Approximate values from a learned model for possibly hypothetical materials (not calculations).

Compound & Symmetry & System & Functional & Ionization potential [eV] \\
\hline
BaZnNI & Pbca & (101) slab & ML-r²SCAN+rVV10 & 3.94 \\